The numbers that follow are not calculations or measurements: all are machine-learned estimates of what the specified method would give. Some random noise has been added.

For In(101) on rock salt-type VC(001) with Mg at a coverage of 0.44 ML trapped beneath the film (remark: this method has passed no lab check, and failed one on pairs that react), the relaxed separation work (lower of the values for leaving the impurity on the film or on the substrate) at the ML-r2SCAN+rVV10 level of theory is 1.69 J/m².
Based on ML-r2SCAN+rVV10, the film-substrate work of separation (including relaxation, with the impurity remaining on the surface where it is more stable) for the Bi(0001)/MoN-ended δ-MoN-type MoN(11-20) junction incorporating C at a coverage of 1.14 ML (remark: this method has passed no lab check, and failed one on pairs that react) is estimated at about 0.8 J/m2.
Q: What is the ML-r2SCAN separation energy per unit area (after relaxation, impurity kept on the side that minimizes the energy) for NiAl(110)/rock salt-type TaN(110) with O impurities at 8.6e14 cm⁻² between film and substrate (remark: not checked against measurements)? A: about 0.1 J/m2.
The work of separation (relaxed, with the impurity staying on whichever surface gives the lower energy) obtained with ML-r2SCAN for Ag(001) in contact with SnO2(110) (rutile structure) across an interface containing H impurities at 1.4e15 cm⁻² (remark: not checked against measurements) is 0.1 J/m².
For the Ag(111)/C49-type TiSi2(111) junction incorporating N at a coverage of 1/4 ML (remark: this method has passed no lab check, and failed one on pairs that react), ML-r2SCAN+rVV10 gives the relaxed separation energy per unit area as 1.4 J/m2.
Turning to the interface between Pb(001) and lithium niobate-type LiNbO3(11-20) containing 6.1e14 atoms/cm² of O (remark: this method failed a lab check: a work of adhesion's change between two substrates), the ML-r2SCAN+rVV10 work of separation after relaxation amounts to about 1.05 J/m2.
The ML-r2SCAN+rVV10 prediction for the relaxed film-substrate work of separation of Mo(110) in contact with ZrC(110) (rock salt structure) across an interface containing 3.2 atoms of Cl per square nanometre (remark: this method has passed no lab check, and failed one on pairs that react) is 2.6 J/m².
ML-r2SCAN+rVV10 | the Sn(100)/C54-type TiSi2(001) interface after the addition of O at a coverage of 1.08 ML (remark: this method has passed no lab check, and failed one on pairs that react) | film-substrate work of separation (including relaxation, with the impurity remaining on the surface where it is more stable) | 0.4 J/m²
When the Pd(001)/bixbyite-type In2O3(110) boundary decorated with Si at 6.9 atoms per nm² (remark: not checked against measurements) is treated with ML-r2SCAN, the relaxed adhesion energy (work per area to split the interface, minimized over which surface keeps the impurity) is 2.1 J/m2.
What does ML-r2SCAN+rVV10 give for the relaxed work of adhesion of the CoAl(110)-on-rhombohedral MoB2-type MoB2(10-14) interface carrying 4.3 H atoms per square nanometre (remark: this method has passed no lab check, and failed one on pairs that react)? 2.9 J/m².
For an interface holding 1/4 ML of Mg between NiAl(110) and WSi-ended W5Si3(110) (W5Si3 structure) (remark: this method has passed no lab check, and failed one on pairs that react), we find the ML-r2SCAN+rVV10 relaxed work of adhesion to be 1.9 J/m².
For the interfacial work of separation for AlF3(11-20) (rhombohedral trifluoride structure) coated with Zn(0001), with 1.4e15 S atoms per square centimetre at the boundary (remark: not checked against measurements), the ML-r2SCAN value is 0.22 J/m².
